Machine-learning estimates for possibly hypothetical materials (not calculations):

ML-DFT (r2SCAN) predicts that amorphous Se71Al17Sc12 oxide (remark: a learned potential made the glass) has a formation energy of -1.9 eV atom⁻¹. ML-DFT (r2SCAN) gives non-crystalline silicon yttrium aluminum oxynitride (Si0.66Y0.21Al0.13O0.953N0.584) (remark: a learned potential made the glass) a formation energy of -2.4 eV atom⁻¹.